Output of a DFT surrogate for known or invented materials (not calculations):

ML-r2SCAN meta-GGA run on amorphous Al0.42Ti0.27Si0.25Sr0.06Ox (remark: a learned potential made the glass) finished: static dielectric constant = 9.8
ML-r2SCAN meta-GGA run on amorphous La–B–C–H (22 at.% La, 10 at.% B, 32 at.% C and 36 at.% H, 1.934 g/cm3) (remark: a learned potential made the glass) finished: static dielectric constant = 14.8